Learned estimates of DFT results for possibly hypothetical materials.

When Hf₃Re on an a-Al₂O₃ substrate, with 4.5 O/nm² at the interface is calculated with ML-r2SCAN meta-GGA (remark: a learned potential made the glass), the unrelaxed interfacial separation energy per unit area is 3.14 J m-2.

When the (211) Pt₂Na surface (Fd3̄m, no. 227) is calculated with ML-r2SCAN meta-GGA, the work function φ is 4.29 eV.